Estimated by a model fitted to DFT

{"formula": "4H-SiC", "sg": "P63mc", "case": "Sn on Si's site next to a vacancy of C", "xc": "ML-HSE06", "remark": "shallow levels aren't counted", "(+/0) CTL above the VBM [eV]": 1.6}